ML-r²SCAN+rVV10 gives orthorhombic ThS₂(001) covered by tetragonal SrNb₄O₆(001) an interfacial dipole shift of -1.4 eV.